These calculated values have been blurred a little, so none is exact

h-BN (P63/mmc), O substituting for N in the first coordination shell of Mg occupying one B site
functional: approximate HSE06
binding energy evaluated at mid-gap: 3.82 eV

wurtzite AlN, Ge on Al's site next to Zr on Al's site
functional: approximate HSE06
remark: the host may rearrange around Ge_Al–Zr_Al(-2)
binding energy with the Fermi level at the conduction band's bottom: 1.47 eV

monoclinic ZrO2, Ti occupying one Zr site and an empty Zr lattice site side by side
functional: approximate HSE06
remark: the host may rearrange around Ti_Zr–v_Zr(0); Ti_Zr–v_Zr can rearrange into a lower defect; the host may rearrange around v_Zr(0); v_Zr can rearrange into a lower defect
charge-neutral pair binding energy: 0.07 eV

bulk 2H-WSe2, vacant W site with the W monovacancy as its nearest neighbour
functional: approximate HSE06
remark: the host may rearrange around v_W–v_W(-1)
binding energy for E_F pinned at mid-gap: 2.08 eV

fluorite CaF2, complex of an O_F substitution and O replacing a F atom
functional: approximate HSE06
charge-conserving binding energy for O_F(0) + O_F(0) → O_F–O_F(0): 1.7 eV

3C-SiC, nearest-neighbor pair of a H atom at an interstitial site and a vacancy on the Si site
functional: approximate HSE06
remark: v_Si–H_i can rearrange into a lower defect; v_Si can rearrange into a lower defect
complex binding energy, v_Si(0) + H_i(-1) → v_Si–H_i(-1): 4.87 eV

beta-Ga2O3, complex of zinc substituting for gallium and a missing gallium atom
functional: approximate HSE06
remark: Zn_Ga–v_Ga(-3) may not be converged; Zn_Ga–v_Ga can rearrange into a lower defect; the host may rearrange around v_Ga(-2); v_Ga can rearrange into a lower defect
binding energy (positive if they attract) (Zn_Ga(-1) + v_Ga(-2) → Zn_Ga–v_Ga(-3)): -0.57 eV

α-quartz SiO2, Hf_Si-Na_i complex
functional: approximate HSE06
complex binding energy for total charge +1: 0.13 eV